Properties predicted by machine learning for real and hypothetical materials (not calculations).

Calculations on Au with H in solid solution (750 K) with ML-r2SCAN yield a ΔG_seg (bulk → GB) of -0.13 eV.
With ML-r2SCAN, we obtain for the neutral sulfur vacancy (V_S) in YMo₆S₈ (R-3, no. 148) (S-rich limit) a formation energy of 3.24 eV.
Calculations on LuAu2CrS4 (C2/c) with ML-r2SCAN yield a predicted energy band gap of 1.08 eV.
With ML-r²SCAN+rVV10, we obtain for Na₂HfTi₂Cl (P6₃/mmc, no. 194) a predicted energy band gap of 0.00 eV.
With ML-r²SCAN+rVV10 with HSE06 band edges, we obtain for Hf (0001) on an YF₃ (111) (β-YF3 structure) substrate an n-SBH of 3.12 eV.
With ML-r2SCAN, we obtain for Y₂HfSeO₄ (P2₁3, no. 198) an effective mass of electrons of 1.58 m_0.
Calculations on As₃PH₁₅C₁₄O₄F (P2₁/c, no. 14) with ML-r²SCAN+rVV10 yield an effective mass of electrons of 5.6 m_0.
With ML-r2SCAN, we obtain for TiTa₃N₄(111) surface (Pm-3m, no. 221) a γ_surf of 1.82 J/m2.
With ML-r²SCAN+rVV10 with HSE06 band edges, we obtain for Fm-3m HfN(100) on 4H SiC(0001)A (remark: this method failed a lab check) an n-SBH of 1.74 eV.
Calculations on ordered NaZr₂.₂₅Ti₀.₇₅FeO₈ (Cm, no. 8) with ML-r²SCAN+U yield a hole mass of 7.6 m_0.
Calculations on Ta₅AlSi₂(102) surface (I4/mcm, no. 140) with ML-r2SCAN yield an electron work function of 4.26 eV.
With ML-HSE06 on a learned potential's paths, we obtain for Zn migration by the interstitial mechanism in ZnV2S6 (C2/m) (charge: 2, path: the easiest) an E_mig of 0.51 eV.
With ML-PBEsol, we obtain for VGa6Al (P4/mmm) a compression modulus of 95 GPa.
With ML-r2SCAN, we obtain for Cs₂RbCoH₆ (P-3m1, no. 164) an effective mass of electrons of 1.05 m_0.
With ML-r²SCAN+U, we obtain for FePaO₄(120) surface (P2/c, no. 13) a γ_surf of 1.01 J/m2.
Calculations on non-crystalline 83SiO₂·11.1Al₂O₃·5.8Y₂O₃ with an ML model of a learned potential yield a mass per unit volume of 2.55 g cm⁻³.
With an ML model of a dielectric-dependent hybrid with spin–orbit coupling, we obtain for the Ca₀.₅Pb₀.₅SnO₃/PbSnO₃ interface on a (001) NdGaO₃ substrate (remark: this method failed a lab check) a valence-band edge of the first layer above that of the second layer of 0.28 eV.
Calculations on an a-Lu₀.₈Zr₀.₂O₁.₃₇P₀.₁₅/SiGe gate stack with ML-r²SCAN with hybrid band edges (remark: a learned potential made the glass; this method failed a lab check) yield a conduction-edge offset (insulator minus the semiconductor) of 2.15 eV.
Calculations on a mercury-on-indium antisite defect (Hg_In) in HgIn₄P₄Se (R3m, no. 160) with ML-r²SCAN+rVV10 with HSE06 band edges (remark: further charges may be stable) yield a trap level Et − Ev (0/-1) of 0.03 eV.
Calculations on the In₀.₁₈₇₅Al₀.₁₂₅Ga₀.₆₈₇₅N/AlGaN (Al fraction 0.375) interface on a (0001) In₀.₁₂₅Ga₀.₈₇₅N substrate with ML-HSE06 with spin–orbit coupling (remark: this method failed a lab check) yield a conduction-band edge of the second layer above that of the first layer of 0.72 eV.
With ML-HSE06, we obtain for C on P's site in Sr3P14 (P21/c) (remark: further charges may be stable) a trap level Et − Ev (0/-1) of 0.77 eV.
With an ML model of a dielectric-dependent hybrid with spin–orbit coupling, we obtain for the Ba₀.₅Pb₀.₅SnO₃/Ca₀.₅Pb₀.₅HfO₃ interface on a (001) PrScO₃ substrate (remark: this method failed a lab check) a conduction-band edge of the second layer above that of the first layer of 2.25 eV.
Calculations on C₁₂H₈Br₂FeTi₄ (Pnnm, no. 58) with ML-r²SCAN+rVV10 yield an effective mass of electrons of 3.5 m_0.
Calculations on CdAl₄Sb₄S (R3m, no. 160) with ML-r²SCAN, quasi-harmonic to first order yield a mean linear thermal expansion coefficient at 300 K from r2SCAN of 5.3 ×10⁻⁶ K⁻¹.
With an ML model of a dielectric-dependent hybrid with spin–orbit coupling, we obtain for the SrZr₀.₅Sn₀.₅O₃/KTa₀.₅Sb₀.₅O₃ interface on a (001) GdScO₃ substrate (remark: this method failed a lab check) a valence-band edge of the first layer above that of the second layer of -0.08 eV.
With ML-r2SCAN, we obtain for the a-ZrO₂–crystalline VTiN₂ interface (remark: a learned potential made the glass; this method failed a lab check) an effective workfunction Φ_eff of 3.77 eV.
Calculations on Mg₄B₆O₁₂Se (I-43m, no. 217) with ML-r2SCAN yield an optical permittivity ε_opt of 2.95.
With ML-HSE06 with spin–orbit coupling, we obtain for the In₀.₂₅Al₀.₄₃₇₅Ga₀.₃₁₂₅Sb/GaAsSb (Sb fraction 0.9375) interface on a (001) InAs₀.₁₈₇₅P₀.₈₁₂₅ substrate (remark: this method failed a lab check) a valence-band edge of the first layer above that of the second layer of -0.05 eV.
Calculations on a nitrogen dopant on a selenium site (N_Se) in Ge₂SiSe₆ (I-42d, no. 122) (Δμ at the growth limit of lowest defect ΔHf) with ML-r²SCAN+rVV10 with HSE06 band edges (remark: further charges may be stable) yield a defect formation energy with EF halfway between the VBM and CBM of 2.21 eV.
Calculations on YNi₂SbO₆ (R3, no. 146) with ML-HSE06 yield a predicted energy band gap of 4.20 eV.
Calculations on the a-Al₂O₃–Cu₃Hf interface with ML-r2SCAN (remark: a learned potential made the glass) yield an unrelaxed W_sep of 1.75 J/m2.
Calculations on Mg3InN3 (P63/m) with ML-r2SCAN (remark: without LO-TO splitting) yield a highest phonon wavenumber at q = 0 (without LO–TO splitting) of 658 cm-1.